ML estimates for known or invented materials.

## junction between AlxGa1−xN (x = 0.1875) and In0.25Al0.125Ga0.625N, (0001) orientation, at the in-plane lattice constant of GaN
ML-HSE06 + spin-orbit coupling results
remark: this method failed a lab check
electron barrier from Al0.1875Ga0.8125N into In0.25Al0.125Ga0.625N: -0.73 eV

## BaZn3Co2Hg2Pt (space group Pmmm), (001) surface
an ML model of the study of adsorption in HSE06+D4 (starting from r2SCAN's structures) results
hydrogen adsorption energy E_ads at the HSE06-D4 level: -0.20 eV

## V2Ir (space group No. 164)
ML-r2SCAN, quasi-harmonic to first order results
mean linear thermal expansion coefficient at 300 K from r2SCAN: 6.6 10⁻⁶/K

## Ca2NiGa7 (space group No. 115)
ML-r²SCAN results
compression modulus: 70 GPa

## Ca4Ta2CuAgO12 (space group P21/c)
ML-r2SCAN+U results
compression modulus: 147 GPa

## TiVIrRh4 (space group No. 40)
ML-r²SCAN results
plasma frequency ωp: 3.84 eV

## (0 1 1) Ba2Sb2Se5 surface (space group No. 4)
ML-r²SCAN results
surface energy per unit area: 0.29 J m⁻²

## SiAsSe (space group No. 52)
ML-r²SCAN results
high-frequency dielectric constant ε∞ (r2SCAN): 7.55